Machine-learning estimates, not calculations

crystal; theory; remark; work of separation [J/m²]
PtSe2 (0001) (P-3m1)/ZnS (111)A (F-43m) interface; estimated r²SCAN+rVV10; this method failed a lab check: work of separation; 0.4
Pt2Si (112) (I4/mmm)/CuInS2 (101) (I-42d) interface; estimated r²SCAN+rVV10; this method failed a lab check: work of separation; 1.33
Cd(0001) on O-ended PtCoO2(0001) (delafossite structure); estimated r²SCAN+rVV10; this method has passed no lab check, and failed one on pairs that react; 2.37
P-3m1 MgCl2(0001) on R-3m AgScO2(0001); estimated r²SCAN+rVV10; -; 0.45